Estimated by a model fitted to DFT

orthorhombic BaZnF4(010)/tetragonal CuInSe2(101) was studied in estimated r²SCAN+rVV10, where its work of separation equals 0.29 J/m².

Im-3m W(110) on R-3m RbNdO2(10-14) was studied in estimated r²SCAN+rVV10 (remark: this method failed a lab check: work of separation), where its work of separation equals 1.09 J/m².